{"compound": "CsNdCdTe3", "space_group": "Cmcm", "system": "interstitial H, in the growth that favours it most", "method": "ML-r²SCAN+rVV10 with HSE06 band edges", "remark": "further charges may be stable", "defect formation energy ΔHD,q (q = -1, EF = EV) [eV]": 3.0}
{"compound": "YMg4Pd", "space_group": "P-62m", "method": "ML-DFT-r2SCAN", "average elastic wave velocity vm [km/s]": 2.8}
{"compound": "LaAu5H", "space_group": "P4/mmm", "method": "ML-DFT-r2SCAN", "ρλ along the most favorable axis [×10⁻¹⁶ Ω m²]": 13}
{"compound": "CoFeV4O12", "space_group": "P1", "method": "ML-r²SCAN+U", "lattice vibrational free energy at 50 K [meV/atom]": 73}